{"compound": "RbLuSb2O7", "space_group": "Ima2", "method": "ML-r2SCAN meta-GGA", "electron effective mass [electron masses]": 0.4}
{"compound": "Ra2AuTeO6", "space_group": "P1", "method": "ML-HSE06 hybrid DFT", "electronic permittivity": 4.4}
{"compound": "PbHfO3(001) surface", "space_group": "P2_1/c", "system": "from the bulk band edges", "method": "ML-r2SCAN meta-GGA", "ionization energy [eV]": 5.2}
{"compound": "CeCuMgS3", "space_group": "P2_1/m", "method": "ML-r2SCAN meta-GGA", "mean lattice thermal conductivity with one isotope of each element at 300 K by the Boltzmann equation in r2SCAN [W/(m K)]": 2.2}